Estimates, from a fitted model

Update: Ca5Pd3 [I4/mcm] ML-estimated in-plane lattice constant is 0.795 nm.
Recall that the ML-estimated lattice parameter a of KSF3 (Pm-3m) is 5.694 Å.
If I recall correctly, CeFePb (P6₃/mmc, no. 194) has an ML-estimated lattice constant a of 6.39 Å.
Product: TaH₂ (Fm3̄m, no. 225)
ML-estimated lattice constant a: 3.724 Å